Rough figures, taken from calculations and perturbed at random.

Note that the approximate HSE06 complex binding energy (positive if bound) for neutral defects for the Al(Ga)–V(O) pair in monoclinic gallium sesquioxide is about -0.05 eV.
Evaluating the complex binding energy (positive if bound) for neutral defects for the Mg(Hf)–Y(Hf) pair in ferroelectric orthorhombic hafnium(IV) oxide (remark: the host may rearrange around Mg_Hf(0)) with approximate HSE06 gives 1.39 eV.
The approximate HSE06 number for the complex binding energy (positive if bound) for neutral defects of the Nb(Ti)–H(i) pair in anatase titanium(IV) oxide (I41/amd) is about 0.2 eV.
With the approximate HSE06 functional, the complex binding energy (positive if bound) for neutral defects for the Si(Ga)–Zn(Ga) pair in indium gallium zinc oxide (P2/m, long-range-ordered alloy) works out to about 3.2 eV.
The approximate HSE06 result for the complex binding energy (positive if bound) for neutral defects of the P(S)–Re(Mo) pair in 2H-moly disulfide (remark: the donor level of Re_Mo is probably too deep) is about 1.48 eV.
The approximate HSE06 value of the complex binding energy (positive if bound) for neutral defects for F on O's site next to In on Zn's site in wurtzite ZnO (P63mc) is about -0.7 eV.
For the O(P)–O(P) pair in gallium monophosphide (remark: the host may rearrange around O_P–O_P(0)), approximate HSE06 gives the complex binding energy (positive if bound) for neutral defects as about 1.17 eV.
The approximate HSE06 complex binding energy (positive if bound) for neutral defects for the Ga(Si)–Mn(i) pair in elemental silicon is 1.3 eV.
System: C on B's site next to C on N's site in h-BN (P63/mmc); functional: approximate HSE06; complex binding energy (positive if bound) for neutral defects: about 4.22 eV.
The table lists the approximate HSE06 complex binding energy (positive if bound) for neutral defects for the Zn(Cu)–Zn(Cu) pair in red copper oxide (Pn-3m) as about 0.7 eV.
The approximate HSE06 data give the complex binding energy (positive if bound) for neutral defects for the Hf(Al)–Hf(Al) pair in theta-aluminum(III) oxide as 0.86 eV.
